Values estimated by a neural network for materials that may not exist.

According to ML-HSE06+SOC, In0.25Al0.6875Ga0.0625P/GaP on GaAs(001) (remark: this method failed a lab check) has a CBO (GaP − In0.25Al0.6875Ga0.0625P) of 0.07 eV.

According to ML-r2SCAN, Lu3Rh9Sn3Si2 (P-62m, hexagonal) has a bulk elastic modulus of 177 GPa.

According to ML-r2SCAN, melt-quenched amorphous 47La2O3·29Al2O3·24Ta2O5 (remark: a learned potential made the glass) has a form. energy of -3.39 eV atom⁻¹.

At the ML-DD-RSH-CAM level, substitutional C on the O site (C(O)) in strontium oxide (SrO) (P6_3/mmc, hexagonal) (remark: further charges may be stable) shows an ε(+/0) − E_v of 3.13 eV.

According to ML-r2SCAN+rVV10, GaPO4 (Pnc2) has an E_f of -2.29 eV atom⁻¹.

At the ML-r2SCAN with HSE06's shift level, melt-quenched amorphous Si0.58Al0.42O1.09N0.467 (remark: a learned potential made the glass; this method failed a lab check) shows a predicted Tauc gap of 5.48 eV.

At the ML-r2SCAN level, MgRh in contact with CdSe(0001) shows an interface energy of -0.07 J m⁻².

At the ML-HSE06 level, a (100)-oriented surface of lithium triniobate (LiNb3O8) (Cmcm, orthorhombic) (from the bulk band edges) shows an ionization energy of 8.34 eV.

At the ML-r2SCAN level, a (100)-oriented Na3SbSe3 surface (P2_13, cubic) shows a surface formation energy of 0.27 J m⁻².

According to ML-HSE06, ThGe2O6 (C2/m) (remark: without LO-TO splitting) has a highest optical phonon frequency at Γ of 785 cm⁻¹.

According to ML-r2SCAN+rVV10, the (Fe_Hg + Hg_Fe) defect complex in Fe2HgSiTe4 (I-42m, tetragonal) (charge: 0) has a formation energy of a close antisite pair of 0.49 eV.

At the ML-r2SCAN with HSE06 band edges level, a Ta antisite on the Sc site (Ta(Sc)) in scandium tantalate (ScTaO4) (P2/c, monoclinic) (remark: further charges may be stable) shows an ε(+/0) − E_v of 5.00 eV.

According to ML-r2SCAN, SrPdGa2Sn (Imm2) has a bulk elastic modulus of 68 GPa.

At the ML-r2SCAN+rVV10 with HSE06 band edges level, KZnF3(100) covered by Ti3B4(001) (remark: this method failed a lab check) shows an n-SBH of 1.01 eV.

According to ML-r2SCAN+rVV10, Tl2Mg3Se4 (Ibam, orthorhombic) has an E_f of -1.08 eV atom⁻¹.

According to ML-r2SCAN and r2SCAN+rVV10, ZnIn3Ga2Bi3S7 (Fd-3m, cubic) has a static dielectric constant κ of 21.4.

According to ML-r2SCAN, InGa2Ni4Pt (R-3, rhombohedral) has a bulk elastic modulus of 169 GPa.

According to ML-r2SCAN, YTi7Si8O28 (P1, triclinic) (remark: without LO-TO splitting) has a highest optical phonon frequency at Γ of 1119 cm⁻¹.

According to ML-r2SCAN+rVV10, amorphous In8Se92 (remark: a learned potential made the glass) has an energy of formation from the elements of -0.02 eV atom⁻¹.

At the ML-r2SCAN level, amorphous Mg87B13 oxynitride with 56% N (remark: a learned potential made the glass) shows a static relative permittivity of 10.7.

At the ML-r2SCAN with HSE06 band edges level, PdCu3 in contact with InP(001) (remark: this method failed a lab check) shows an n-SBH of 0.38 eV.

At the ML-r2SCAN level, BaSr2B5H3O13 (Cc, monoclinic) shows a bulk elastic modulus of 74 GPa.

According to ML-r2SCAN, Al3Ti deposited on HfO2, with 2 interfacial O atoms per nm² (remark: a learned potential made the glass) has an unrelaxed W_sep of 2.56 J m⁻².

At the ML-r2SCAN+U on a learned potential's paths level, O migration by the interstitial mechanism in Sr3Zn2O5 (Ccce) (path: the easiest) shows an activation barrier for hopping of 0.97 eV.

According to ML-r2SCAN, a-SiO2/(Ce,Eu)O_x/a-HfO2 (Ce:Eu = 75:25 in the interlayer) (remark: a learned potential made the glass; this method failed a lab check; the HfO2 is largely crystalline) has a V_th shift of -0.465 V.

At the ML-PBEsol level, MgSc6S2 (I4/mmm) shows a predicted band gap of 0.00 eV.

At the ML-r2SCAN level, a (11-1)-oriented Li2CaPN3 surface (C2/c, monoclinic) shows an ionization energy of 3.32 eV.

According to ML-r2SCAN+rVV10, Ba5La7PS17 (P2_1/c, monoclinic) has an E_f of -2.31 eV atom⁻¹.

At the ML-r2SCAN level, the (Ba_Ca + Ca_Ba) defect complex in Ba2CaBi2 (Cmc2_1, orthorhombic) (charge: 0) shows a formation energy of a close antisite pair of 1.09 eV.

According to an ML model of a dielectric-dependent hybrid+SOC, the interface of La0.5Bi0.5Al0.25Sc0.75O3 with SrTiO3 (substrate: Ba0.5Ca0.5TiO3(001)) (remark: this method failed a lab check) has a CBO (SrTiO3 − La0.5Bi0.5Al0.25Sc0.75O3) of -0.89 eV.

At the ML-r2SCAN+rVV10 with HSE06 band edges level, Rh(111)/SrF2(110) (fluorite structure) shows an n-SBH of 4.37 eV.

According to ML-r2SCAN+rVV10, melt-quenched amorphous (ZrO2)0.95(SiO2)0.05 (remark: a learned potential made the glass) has a mass per unit volume of 5.37 g cm⁻³.